Surrogate-model predictions for known or invented materials (not first-principles results).

## (Al2O3)0.205(SiO2)0.349(TeO2)0.301(ZrO2)0.145 glass
ML-r²SCAN results
remark: a learned potential made the glass
ε(0): 9

## Si0.63Y0.27Sr0.1O1.35N0.277 glass
ML-r²SCAN results
remark: a learned potential made the glass
energy of formation per atom: -2.9 eV per atom

## RbGa3Cl8 [C2/m, #12]
ML-r2SCAN+rVV10 results
m_e*: 1.7 mₑ

## monolayer ZrS2 on ZrSiSe
ML-r2SCAN+rVV10 with HSE06 band edges results
remark: this method failed a lab check
electron injection barrier: 0.3 eV